Neural-network predictions for materials that may not exist (not simulated directly)

Q: What does ML-r2SCAN give for intermetallic Zr₂MoIn (P4/mmm)?
A: The C66 is 55.5 GPa.

Q: What does ML-r²SCAN+U give for the gadolinium vanadium oxide GdV₅O₁₂ (C2)?
A: The C66 is 41.9 GPa.

Q: What does ML-r2SCAN give for intermetallic Zn₂In₆Bi (C2/m)?
A: The C66 is 7.0 GPa.

Task: estimate the ML-r2SCAN result for the iron telluride Fe₃Te (P4/nmm).
Answer: C66 50.6 GPa

Task: estimate the ML-r2SCAN result for the bismuth titanium tantalum oxide Bi₆TiTa₂O₁₆ (C2).
Answer: C66 56.7 GPa

Q: What does ML-r2SCAN give for intermetallic Sc₈Rh₂Al (Imm2)?
A: The C66 is 39.4 GPa.

Q: What does ML-r2SCAN give for the potassium strontium nickel phosphide KSr₂Ni₅P₅ (P1)?
A: The C66 is 33.3 GPa.

Q: What does ML-r2SCAN give for GdSb₂O₄Cl (P4/mmm)?
A: The C66 is 92.4 GPa.

Task: estimate the ML-r²SCAN+rVV10 result for B₁₀H₁₀K₂O₈S₂ (P2₁/c).
Answer: C66 12.3 GPa

Task: estimate the ML-r2SCAN result for Y₅Ho₅AlZnB₈ (P4/mmm).
Answer: C66 69.2 GPa

Task: estimate the ML-r2SCAN result for SrBa2Cu3 (P4/mmm).
Answer: C66 14.6 GPa

Task: estimate the ML-r2SCAN result for intermetallic SrCa₂LaNi (P4/mmm).
Answer: C66 15.3 GPa

Task: estimate the ML-r2SCAN result for the neodymium magnesium zirconium oxide Nd₂MgZrO₆ (P2₁/c).
Answer: C66 85.1 GPa

Task: estimate the ML-r²SCAN+rVV10 result for C₃H₃KO₃ (P2₁/c).
Answer: C66 7.7 GPa

Q: What does ML-r2SCAN give for Ti₅V₅Cu₂Ni₂Ir₂ (P2₁/c)?
A: The C66 is 84.8 GPa.

Task: estimate the ML-r2SCAN result for Nd₅AsSe₄ (Immm).
Answer: C66 25.2 GPa

Task: estimate the ML-r2SCAN result for CaPd₂GeSi (P4/nmm).
Answer: C66 26.3 GPa

Task: estimate the ML-r2SCAN result for V5Al3 (C2/m).
Answer: C66 103.5 GPa

Q: What does ML-r2SCAN give for TaPt6In (P4/mmm)?
A: The C66 is 115.3 GPa.

Task: estimate the ML-r2SCAN result for the yttrium palladium phosphide YPd₅P₂ (Immm).
Answer: C66 37.9 GPa

Q: What does ML-r2SCAN give for intermetallic Zn₁₆Ga₃Ru₉ (Immm)?
A: The C66 is 87.3 GPa.

Task: estimate the ML-r2SCAN result for intermetallic Ca₂MgRh₄Ga₃ (P4̄m2).
Answer: C66 42.5 GPa

Task: estimate the ML-r2SCAN result for intermetallic CuGaBi₄ (P4/mmm).
Answer: C66 15.6 GPa

Q: What does ML-r2SCAN give for FePt4Ir2 (C2/m)?
A: The C66 is 138.2 GPa.